ML-r2SCAN gives La₃Ta₂ (#139) a P-wave velocity V_P of 2.9 km/s. ML-r2SCAN+rVV10 predicts that C₅H₈Br₄O₄ (#9) has a P-wave velocity V_P of 2.8 km/s. ML-r2SCAN predicts that Sr₂Mg₇Cl₁₈ (#2) has a P-wave velocity V_P of 4.4 km/s. ML-r2SCAN gives Cr2PtGe (R-3m) a P-wave velocity V_P of 4.4 km/s. ML-r2SCAN gives Co₃Pt₂Sc₈ (#65) a P-wave velocity V_P of 4.8 km/s. ML-r2SCAN gives Ca₂Y₆Al₂NiAg₉ (#123) a P-wave velocity V_P of 4.0 km/s. ML-r2SCAN predicts that Sc₆GeTe₃SeI (#12) has a P-wave velocity V_P of 4.6 km/s. ML-r2SCAN gives YAu₄Sn₂ (#139) a P-wave velocity V_P of 3.2 km/s. ML-r2SCAN predicts that magnesium molybdate (MgMoO₄) (#141) has a P-wave velocity V_P of 6.0 km/s. ML-r2SCAN gives Nd₂InGe₂ (#127) a P-wave velocity V_P of 4.0 km/s. ML-r2SCAN predicts that TmCu₃Zn₈ (#156) has a P-wave velocity V_P of 4.4 km/s. ML-r2SCAN gives Sm2Sc2In2O (Pnnm) a P-wave velocity V_P of 4.6 km/s. ML-r2SCAN gives Nb₇Fe₃Sn₇Pt₁₅ (#1) a P-wave velocity V_P of 4.5 km/s. ML-r2SCAN predicts that MnCoCd₂ (#1) has a P-wave velocity V_P of 3.9 km/s. ML-r2SCAN gives Rb₂SrMo₂O₈ (#166) a P-wave velocity V_P of 3.9 km/s. ML-r2SCAN gives W₂B₃ (#63) a P-wave velocity V_P of 6.6 km/s. ML-r2SCAN+rVV10 predicts that Fe2PdTe6 (P-31m) has a P-wave velocity V_P of 3.1 km/s. ML-r2SCAN predicts that PdCu₄Zn₁₅ (#65) has a P-wave velocity V_P of 4.6 km/s. ML-r2SCAN predicts that MnTi3N4 (Pm-3m) has a P-wave velocity V_P of 9.5 km/s. ML-r2SCAN gives KTlW2O8 (C2/c) a P-wave velocity V_P of 4.0 km/s. ML-r2SCAN predicts that Ta2Mn3Al2V3Fe2 (C2) has a P-wave velocity V_P of 5.5 km/s. ML-r2SCAN gives YRh₂Si₂ (#139) a P-wave velocity V_P of 6.4 km/s. ML-r2SCAN+rVV10 predicts that Ag₂HgSnSe₃O (#8) has a P-wave velocity V_P of 2.9 km/s. ML-r2SCAN gives TaCr₆Te₄S₈ (#44) a P-wave velocity V_P of 4.1 km/s.